Calculated results with some random noise added

Cu₂O (Pn-3m, #224), Mo hopping between interstitial positions, cuprite, charge state +2
functional: approximate HSE06 hybrid DFT
remark: The search reached its limit of time before it had tried every likely hop, so a lower path is likelier than usual
3D migration barrier: 0.61 eV

TiO₂ (I4₁/amd, #141), migration of the Cl_O–v_O pair, anatase, charge state +3
functional: approximate r2SCAN meta-GGA
remark: The r2SCAN search in 96 sites also met a path whose top is at only about 1.5 eV
3D migration barrier: 1.64 eV

Ir (Fm-3m, #225), C hopping between interstitial positions, fcc
functional: approximate r2SCAN meta-GGA
3D migration barrier: 1.75 eV

GeO₂ (P4₂/mnm, #136), migration of the Cl_O–v_O pair, rutile, charge state +3
functional: approximate HSE06 hybrid DFT
remark: The guest and the vacancy have formal charges of one sign, so they may repel, and be kept together only by the definition
3D migration barrier: 1.88 eV

Al₂O₃ (C2/m, #12), Pd hopping between interstitial positions, θ-phase, charge state 0
functional: approximate r2SCAN meta-GGA
barrier to migration in the [0 1 0] direction: 0.68 eV

La₂O₃ (P-3m1, #164), Au hopping between interstitial positions, hexagonal, charge state -1
functional: approximate HSE06 hybrid DFT
remark: In r2SCAN a form with the displaced host atom further from the guest, or the host further rearranged, lies up to 0.2 eV below the lowest compact form
migration energy barrier Em parallel to the (0 0 1) plane: 1.28 eV

MgO (Fm-3m, #225), Pt hopping between interstitial positions, rock-salt, charge state +2
functional: approximate r2SCAN meta-GGA
3D migration barrier: 0.61 eV

SiC (F-43m, #216), migration of the N_C–v_C pair, 3C, charge state +1
functional: approximate r2SCAN meta-GGA
3D migration barrier: 3.87 eV

GaAs (F-43m, #216), N hopping between interstitial positions, zinc-blende, charge state 0, unpaired electrons: 1
functional: approximate r2SCAN meta-GGA
3D migration barrier: 1.42 eV

BN (P6₃/mmc, #194), Mn hopping between interstitial positions, hexagonal, charge state 0, unpaired electrons: 3
functional: approximate HSE06 hybrid DFT
migration energy barrier Em parallel to the (0 0 1) plane: 0.52 eV

GaN (P63mc), Al migration by the vacancy mechanism, wurtzite, on Ga's site, paired with a vacancy of Ga, charge -3
functional: approximate r2SCAN meta-GGA
migration energy barrier Em parallel to the (0 0 1) plane: 1.99 eV

GaP (F-43m), Sc migration by the vacancy mechanism, zinc-blende, on Ga's site, paired with a vacancy of Ga, charge -3
functional: approximate r2SCAN meta-GGA
3D migration barrier: 2.25 eV

HfO2 (Pca21), B migration by the interstitial mechanism, polar orthorhombic, charge -1
functional: approximate r2SCAN meta-GGA
barrier to migration in the [1 0 0] direction: 1.16 eV

ZrO₂ (P2₁/c, #14), Co hopping between interstitial positions, monoclinic, charge state +2, unpaired electrons: 1
functional: approximate HSE06 hybrid DFT
remark: If the spin changes on the way, to 3 unpaired electrons, the barrier in r2SCAN could be as low as 2.90 eV; If the spin changes on the way, to 3 unpaired electrons, the barrier in HSE06 could be as low as 2.59 eV
barrier to migration in the [1 0 1] direction: 2.54 eV

BeO (P6₃mc, #186), Ag hopping between interstitial positions, wurtzite, charge state +1
functional: approximate r2SCAN meta-GGA
remark: In r2SCAN a form with the displaced host atom further from the guest, or the host further rearranged, lies up to 0.2 eV below the lowest compact form
migration energy barrier Em parallel to the (0 0 1) plane: 0.94 eV

Ga₂O₃ (C2/m, #12), migration of the B_Ga–v_Ga pair, β-phase, charge state -3
functional: approximate r2SCAN meta-GGA
barrier to migration in the [0 1 0] direction: 2.38 eV